Estimated by a model fitted to DFT

La on Al's site next to W on Al's site in θ-Al2O3 (C2/m) was studied in surrogate HSE06, where its binding energy (positive if they attract) (La_Al(0) + W_Al(+1) → La_Al–W_Al(+1)) equals 0.17 eV.